TiV2W3 (Cmmm); ML-GGA-PBEsol; ρ(300 K): 15.8 μΩ cm
Na2WO4 (Fddd), (010) facet; ML-r²SCAN; surface energy σ: 0.33 J/m2
amorphous Si64H16C20 at 2.148 g/cm³; ML-r²SCAN+rVV10 (remark: a learned potential made the glass); formation energy per atom (E_form): 0.23 eV per atom
MnFeTe3 (R3), (10-14) surface; ML-r²SCAN; surface energy σ: 0.27 J/m2
Ho(CO3)Cl (Pnma); ML-HSE; high-frequency dielectric constant: 2.88
I4/mcm Hf2Si(001) on P-4m2 Si3Ge(112) [diamond structure (110)], fit 2; ML-r²SCAN+rVV10 (remark: this method failed a lab check); interface separation energy: 3.70 J/m2
AlAs1−xPx (x = 0.375)/Al0.875Ga0.125As0.75Sb0.25 heterojunction, (001) orientation, at the in-plane lattice constant of In0.25Al0.75As; ML-HSE06+SOC (remark: this method failed a lab check); electron barrier from the first layer into the second layer: 0.38 eV
InxGa1−xAs (x = 0.75)/GaAs1−xSbx (x = 0.125) heterojunction, (001) orientation, at the in-plane lattice constant of GaAs; ML-HSE06+SOC (remark: this method failed a lab check); electron barrier from the first layer into the second layer: 0.49 eV
Cs5InMo4O16 (C2/c), indium-on-cesium antisite defect; ML-r²SCAN with HSE06 band edges (remark: further charges may be stable); (0/+) donor level above the valence band: 3.11 eV
CeNiAsO6 (P6322); ML-r²SCAN, quasi-harmonic to first order; mean linear thermal expansion coefficient at room temperature from r2SCAN: 5.0 ×10⁻⁶ K⁻¹
Tb2ZrSe5 (Pnma), fluorine at the selenium position, in the growth limit that most favours this defect; ML-r²SCAN+rVV10 with HSE06 band edges (remark: further charges may be stable); formation energy (EF = Eg/2): 0.57 eV
HfF4 (Fdd2), (110) facet, from the bulk band edges; ML-r²SCAN; ionization energy: 10.89 eV